Machine-learning estimates, not calculations

zinc-blende InP (F-43m), Cu on In's site next to Se on P's site
functional: ML-predicted HSE06
binding energy (positive if they attract) (Cu_In(-1) + Se_P(+1) → Cu_In–Se_P(0)): 0.61 eV

diamond cubic Si (Fd-3m), vacancy of Si next to interstitial Mn
functional: ML-HSE06
binding energy (positive if they attract) (v_Si(-1) + Mn_i(+1) → v_Si–Mn_i(0)): 2.86 eV